Estimates for ideal, clean interfaces

Compound; Functional; Remark; Interfacial work of separation [J m⁻²]
V3Sb(110)/V2C(010); surrogate r2SCAN+rVV10; -; 6.1
fcc Co(110)/Pd3Te2(010); surrogate r2SCAN+rVV10; -; 2.84
I-42m NiSi3P4(102) on P42/nmc HfO2(100); surrogate r2SCAN+rVV10; -; 1.73
TbHg(100)/PtCoO2(0001); surrogate r2SCAN+rVV10; -; 5.6
Hf(10-11)/HfTe3(001); surrogate r2SCAN+rVV10; -; 2.28
Pnnm Zr2Se(110) on I4/mmm SrO2(001); surrogate r2SCAN+rVV10; this method failed a lab check: work of separation; 5.79
NbRu(110)/ZrAl3(001); surrogate r2SCAN+rVV10; -; 3.91
PtSi(011)/Ge2ON2(100); surrogate r2SCAN+rVV10; this method failed a lab check: work of separation; 2.6